{"compound": "Pnma Sr2Ge(100) on Cmc21 Rb2S3(100)", "method": "ML-r2SCAN+rVV10", "remark": "this method failed a lab check", "work of separation [J/m²]": 0.99}
{"compound": "C2/m In2Ge2O7(010) on P3121 BaZnO2(10-10)", "method": "ML-r2SCAN+rVV10", "remark": "this method failed a lab check", "work of separation [J/m²]": 2.00}
{"compound": "tetragonal Pt2Si(101) grown on orthorhombic Sb2Se3(100)", "method": "ML-r2SCAN+rVV10", "remark": "this method failed a lab check", "work of separation [J/m²]": 0.81}
{"compound": "hexagonal GaN(11-20) grown on rhombohedral BaTiO3(11-20)", "method": "ML-r2SCAN+rVV10", "remark": "this method failed a lab check", "work of separation [J/m²]": 1.29}
{"compound": "orthorhombic NiSi(001) grown on monoclinic Ca3WO6(010)", "method": "ML-r2SCAN+rVV10", "remark": "this method failed a lab check", "work of separation [J/m²]": 1.80}
{"compound": "monoclinic MoTe2(001) grown on cubic Rb2SnCl6(111)", "method": "ML-r2SCAN+rVV10", "remark": "this method failed a lab check", "work of separation [J/m²]": 0.25}
{"compound": "monoclinic ScAl3N4(010) [wurtzite (11-20)] grown on hexagonal YSF(0001)", "method": "ML-r2SCAN+rVV10", "remark": "this method failed a lab check", "work of separation [J/m²]": 1.35}
{"compound": "tetragonal HfO2(100) grown on cubic SrF2(111)", "method": "ML-r2SCAN+rVV10", "remark": "this method failed a lab check", "work of separation [J/m²]": 1.19}
{"compound": "tetragonal AgAuF4(112) grown on monoclinic Ga2S3(010)", "method": "ML-r2SCAN+rVV10", "remark": "this method failed a lab check", "work of separation [J/m²]": 1.01}
{"compound": "Fm-3m Al(110) on I4/mmm TiGa3(101)", "method": "ML-r2SCAN+rVV10", "remark": "this method failed a lab check", "work of separation [J/m²]": 2.56}
{"compound": "Pm-3m LuMg(100) on Fm-3m Sn(100)", "method": "ML-r2SCAN+rVV10", "remark": "this method failed a lab check", "work of separation [J/m²]": 2.63}
{"compound": "cubic ZnGa2O4(110) grown on cubic LaPb3(111)", "method": "ML-r2SCAN+rVV10", "remark": "this method failed a lab check", "work of separation [J/m²]": 1.60}